Calculated results with some random noise added

compound, symmetry, system, functional, remark, result
monoclinic hafnia, -, sulfur-for-oxygen substitution adjacent to a lutetium-for-hafnium substitution, approximate DFT-HSE06, a level of Lu_Hf–S_O may be missing, "Eb (neutral defects, energy cost of separating the pair) 1.14 eV"
wurtzite gallium nitride, "P6_3mc, no. 186", "Ca_i migration, q=+2", approximate DFT-r2SCAN, -, 2D migration barrier in the (0 0 1) plane 1.5 eV
4H-SiC, P63mc, B on Si's site next to O on C's site, approximate DFT-HSE06, -, "Eb ((B_Si–O_C)^{+1} formed from B_Si^{-1} + O_C^{+2}, energy cost of separating the pair) 2.27 eV"